Estimates for ideal, clean interfaces

surrogate r2SCAN+rVV10 predicts that Dy2O2Te(103) with a Hf2Si(101) overlayer (remark: this method failed a lab check: work of separation) has an interfacial work of separation of 1.85 J m-2.
surrogate r2SCAN+rVV10 predicts that Pt2Si(112) with a Ca(110) overlayer has an interfacial work of separation of 3.46 J m-2.
surrogate r2SCAN+rVV10 predicts that Hf5Te4(110) with a LaRh2(100) overlayer has an interfacial work of separation of 2.27 J m-2.
surrogate r2SCAN+rVV10 gives SrZn2P2(0001) with a Ba2Nb5O9(001) overlayer (remark: this method failed a lab check: work of separation) an interfacial work of separation of 0.94 J m-2.
surrogate r2SCAN+rVV10 gives Pm-3m Ni3Si(111) on P63mc AlN(11-20) (remark: this method failed a lab check: work of separation) an interfacial work of separation of 2.11 J m-2.
surrogate r2SCAN+rVV10 predicts that Ibam SiSe2(110) on Pnma CaZrO3(010) has an interfacial work of separation of 0.42 J m-2.
surrogate r2SCAN+rVV10 predicts that Pm-3m TaIr3(111) on C2/m TaTe2(20-1) has an interfacial work of separation of 1.65 J m-2.
surrogate r2SCAN+rVV10 predicts that Fm-3m Al(110) on Fm-3m CsH(100) (remark: this method failed a lab check: work of separation) has an interfacial work of separation of 0.48 J m-2.
surrogate r2SCAN+rVV10 predicts that W2C(010) with a tetragonal MoO2(100) overlayer has an interfacial work of separation of 3.75 J m-2.
surrogate r2SCAN+rVV10 predicts that KH(100) with a Bi2MoO6(110) overlayer has an interfacial work of separation of 0.67 J m-2.
surrogate r2SCAN+rVV10 predicts that Pm(0001) with a ZrB12(100) overlayer has an interfacial work of separation of 3.55 J m-2.
surrogate r2SCAN+rVV10 predicts that YN(100) with a BaSnF6(01-12) overlayer has an interfacial work of separation of 0.7 J m-2.
surrogate r2SCAN+rVV10 gives TmIn3(111) with a V3Si(111) overlayer an interfacial work of separation of 3.1 J m-2.
surrogate r2SCAN+rVV10 gives BiFeO3(11-20) with a Si(110) overlayer an interfacial work of separation of 2.41 J m-2.
surrogate r2SCAN+rVV10 predicts that Mg4Nb2O9(0001) with a LaBr3(10-10) overlayer has an interfacial work of separation of 0.38 J m-2.
surrogate r2SCAN+rVV10 gives a V(110)/NaTaO3(010) stack (remark: this method failed a lab check: a work of adhesion's change between two substrates) an interfacial work of separation of 1.23 J m-2.
surrogate r2SCAN+rVV10 gives Gd3NbO7(010) with a CaMoO4(001) overlayer an interfacial work of separation of 1.35 J m-2.
surrogate r2SCAN+rVV10 predicts that GeS(100) with a MgO(100) overlayer has an interfacial work of separation of 0.39 J m-2.
surrogate r2SCAN+rVV10 predicts that P63/mmc Ru(10-10) on Imma BaAg2(121) has an interfacial work of separation of 2.53 J m-2.
surrogate r2SCAN+rVV10 predicts that YCuS2(100) with a CaWO4(101) overlayer has an interfacial work of separation of 0.68 J m-2.
surrogate r2SCAN+rVV10 predicts that AgLaOS(001) with a CdZnTe2(001) [zincblende (100)] overlayer has an interfacial work of separation of 1.11 J m-2.
surrogate r2SCAN+rVV10 gives AlGaN2(110) [wurtzite (10-10)] with a CuSe2(001) overlayer (remark: this method failed a lab check: work of separation) an interfacial work of separation of 1.34 J m-2.
surrogate r2SCAN+rVV10 predicts that Pnma Nb2C(100) on P42/nmc HfO2(001) (remark: this method failed a lab check: work of separation) has an interfacial work of separation of 2.19 J m-2.
surrogate r2SCAN+rVV10 predicts that NbB2(11-20) with a HfB2(11-20) overlayer has an interfacial work of separation of 6.97 J m-2.